# Approximate values from a learned model for known or invented materials (not calculations)

At the ML-HSE06 level, amorphous silicon tantalum titanium oxide (Ta/(Si+Ta+Ti) = 0.25, Ti/(Si+Ta+Ti) = 0.16) (remark: a learned potential made the glass) shows an estimated E_gap (incl. tail states) of 4.9 eV.
According to ML-r2SCAN, amorphous aluminum silicon scandium oxide (Si/(Al+Si+Sc) = 0.3, Sc/(Al+Si+Sc) = 0.26) (remark: a learned potential made the glass) has an estimated E_gap (incl. tail states) of 4.3 eV.
At the ML-r2SCAN level, a-SiAlON (25.7 at.% Si, 13.8 at.% Al, 36.9 at.% O and 23.6 at.% N) (remark: a learned potential made the glass) shows an estimated E_gap (incl. tail states) of 3.6 eV.
At the ML-HSE06 level, a-SiYON (31.8 at.% Si, 2.8 at.% Y, 60.9 at.% O and 4.6 at.% N) (remark: a learned potential made the glass) shows an estimated E_gap (incl. tail states) of 5.2 eV.
According to ML-HSE06, a-TaSiON (17.8 at.% Ta, 13.4 at.% Si, 63.2 at.% O and 5.5 at.% N) (remark: a learned potential made the glass) has an estimated E_gap (incl. tail states) of 4.1 eV.
At the ML-HSE06 level, a-AlSiScON (17.4 at.% Al, 17 at.% Si, 6.1 at.% Sc, 39.9 at.% O and 19.6 at.% N) (remark: a learned potential made the glass) shows an estimated E_gap (incl. tail states) of 4.2 eV.
According to ML-HSE06, amorphous S18Sb5Te77 (remark: a learned potential made the glass) has an estimated Eg (without band tails) of 1.2 eV.
At the ML-HSE06 level, a-AlSiTiON (22.6 at.% Al, 15.1 at.% Si, 2 at.% Ti, 44.6 at.% O and 15.7 at.% N) (remark: a learned potential made the glass) shows an estimated E_gap (incl. tail states) of 3.6 eV.
At the ML-HSE06 level, a-Te-As-Ga (19 at.% As and 10 at.% Ga, balance Te) (remark: a learned potential made the glass) shows an estimated Eg (without band tails) of 1.3 eV.
According to ML-HSE06, a-SiTaON (27.3 at.% Si, 6 at.% Ta, 60.7 at.% O and 6 at.% N) (remark: a learned potential made the glass) has an estimated E_gap (incl. tail states) of 4.1 eV.
At the ML-r2SCAN+D3 level, a-Te-Se-As (33 at.% Se and 14 at.% As, balance Te) (remark: a learned potential made the glass) shows an estimated Eg (without band tails) of 1.1 eV.
According to ML-r2SCAN, a-SiTaON (24.4 at.% Si, 8.6 at.% Ta, 60.3 at.% O and 6.7 at.% N) (remark: a learned potential made the glass) has an estimated E_gap (incl. tail states) of 3.0 eV.
According to ML-HSE06, amorphous silicon lanthanum yttrium scandium oxide (La/(Si+La+Y+Sc) = 0.17, Y/(Si+La+Y+Sc) = 0.08, Sc/(Si+La+Y+Sc) = 0.04) (remark: a learned potential made the glass) has an estimated E_gap (incl. tail states) of 5.8 eV.
At the ML-HSE06 level, a-Se-Ge-Si (20 at.% Ge and 6 at.% Si, balance Se) (remark: a learned potential made the glass) shows an estimated Eg (without band tails) of 2.4 eV.
At the ML-HSE06 level, a-As-S-Ge-Si (31 at.% S, 6 at.% Ge and 6 at.% Si, balance As) (remark: a learned potential made the glass) shows an estimated Eg (without band tails) of 2.0 eV.
According to ML-r2SCAN, a-SiScON (30.1 at.% Si, 5.7 at.% Sc, 55.2 at.% O and 9 at.% N) (remark: a learned potential made the glass) has an estimated E_gap (incl. tail states) of 3.6 eV.
According to ML-HSE06, amorphous scandium silicon yttrium oxide (Si/(Sc+Si+Y) = 0.24, Y/(Sc+Si+Y) = 0.19) (remark: a learned potential made the glass) has an estimated E_gap (incl. tail states) of 5.4 eV.
According to ML-r2SCAN+D3, amorphous Ge22As18Te60 (remark: a learned potential made the glass) has an estimated Eg (without band tails) of 1.0 eV.
At the ML-HSE06 level, a-SiTaSrON (19 at.% Si, 10.2 at.% Ta, 6 at.% Sr, 55 at.% O and 9.7 at.% N) (remark: a learned potential made the glass) shows an estimated E_gap (incl. tail states) of 4.1 eV.
According to ML-r2SCAN, a-SiTaMgON (22.9 at.% Si, 10.3 at.% Ta, 3.7 at.% Mg, 38.5 at.% O and 24.6 at.% N) (remark: a learned potential made the glass) has an estimated E_gap (incl. tail states) of 2.5 eV.
At the ML-r2SCAN level, amorphous aluminum silicon lanthanum oxide (Si/(Al+Si+La) = 0.28, La/(Al+Si+La) = 0.1) (remark: a learned potential made the glass) shows an estimated E_gap (incl. tail states) of 4.2 eV.
At the ML-r2SCAN level, amorphous germanium aluminum strontium oxide (Al/(Ge+Al+Sr) = 0.28, Sr/(Ge+Al+Sr) = 0.14) (remark: a learned potential made the glass) shows an estimated E_gap (incl. tail states) of 3.7 eV.
At the ML-r2SCAN level, a-SiMgON (31.1 at.% Si, 4.6 at.% Mg, 59.1 at.% O and 5.1 at.% N) (remark: a learned potential made the glass) shows an estimated E_gap (incl. tail states) of 4.1 eV.
According to ML-HSE06, amorphous As38Ga4Se37S21 (remark: a learned potential made the glass) has an estimated Eg (without band tails) of 2.2 eV.
According to ML-r2SCAN, amorphous Ta54Si46 oxide (remark: a learned potential made the glass) has an estimated E_gap (incl. tail states) of 3.9 eV.
According to ML-HSE06, amorphous lanthanum silicon oxide (Si/(La+Si) = 0.46) (remark: a learned potential made the glass) has an estimated E_gap (incl. tail states) of 5.6 eV.
According to ML-HSE06, amorphous gallium lanthanum magnesium oxide (La/(Ga+La+Mg) = 0.23, Mg/(Ga+La+Mg) = 0.12) (remark: a learned potential made the glass) has an estimated E_gap (incl. tail states) of 4.5 eV.
According to ML-r2SCAN+D3, a-Se-S-As (33 at.% S and 8 at.% As, balance Se) (remark: a learned potential made the glass) has an estimated Eg (without band tails) of 1.8 eV.
At the ML-HSE06 level, amorphous Sb6Ge8Se86 (remark: a learned potential made the glass) shows an estimated Eg (without band tails) of 2.1 eV.
At the ML-r2SCAN level, amorphous Si94Er6 oxide (remark: a learned potential made the glass) shows an estimated E_gap (incl. tail states) of 5.1 eV.
According to ML-r2SCAN+D3, a-AsSe (remark: a learned potential made the glass) has an estimated Eg (without band tails) of 1.6 eV.
According to ML-HSE06, amorphous Sb26Ga3Te53S18 (remark: a learned potential made the glass) has an estimated Eg (without band tails) of 1.3 eV.